Rb2SnS3 [C2/m], (11-1) surface by ML-r²SCAN+rVV10 → ionization potential 4.9 eV
Al$_{2}$CoF$_{10}$Zn [#12] by ML-r²SCAN → conduction-band effective mass 38 m₀